Estimates, from a fitted model

Each compound, then its ML-estimated band gap [eV]
Na3Mg9As7 1.52
CsIn0.3Mo1.7O6 3.34
TlBi0.95In0.05P2S7 [P21/c] 1.83
Li3Mg2BeP3 2.31
La1.5Gd0.5O3 [P-3m1] 5.40
Gd4ZrSe4O4 [C2/m] 1.22
Ag2SeS3 1.85
Si3Ir2 0.94